Surrogate-model predictions

TiO2(100) (P4_2/mnm) covered by cubic NiAl(110) by surrogate r²SCAN+rVV10 (remark: this method failed a lab check: work of separation) → work of interfacial separation 0.8 J/m2
Co(0001)/BeAl2O4(101) interface by surrogate r²SCAN+rVV10 (remark: this method failed a lab check: a work of adhesion's change between two substrates) → work of separation (WoS) 1.4 J/m2
Pm-3m CsHgF3(100) on Fm-3m MgS(100) by surrogate r²SCAN+rVV10 → work of interfacial separation 1.5 J/m2
cubic Cs2TeBr6(100) covered by cubic Ag2O(100) by surrogate r²SCAN+rVV10 → work of interfacial separation 0.5 J/m2
cubic GaAs(110) covered by cubic NbC(100) by surrogate r²SCAN+rVV10 (remark: this method failed a lab check: work of separation) → work of interfacial separation 0.7 J/m2
monoclinic Ni3Sn4(100) covered by TaN(10-11) (P-62m) by surrogate r²SCAN+rVV10 → work of interfacial separation 2.6 J/m2
cubic AuZn(100) covered by tetragonal Ti4O5(001) by surrogate r²SCAN+rVV10 → work of interfacial separation 1.8 J/m2
Fm-3m Co(111) on Pca21 CoAsS(100) by surrogate r²SCAN+rVV10 (remark: this method failed a lab check: work of separation) → work of interfacial separation 2.3 J/m2